{"compound": "glassy Y42H34C24 (ρ = 2.251 g/cm³)", "method": "ML-r2SCAN+rVV10", "remark": "a learned potential made the glass", "Young's modulus of elasticity [GPa]": 89}
{"compound": "C14H8F16Br2N2", "space_group": "P-1", "method": "ML-HSE06", "predicted bandgap energy [eV]": 5.41}
{"compound": "GeSi35C36", "space_group": "P3m1", "method": "ML-r²SCAN", "shear modulus μ [GPa]": 201}
{"compound": "amorphous Ti57La43 oxide", "method": "ML-r2SCAN with HSE06's shift", "remark": "a learned potential made the glass; this method failed a lab check", "predicted Tauc gap energy ET [eV]": 4.43}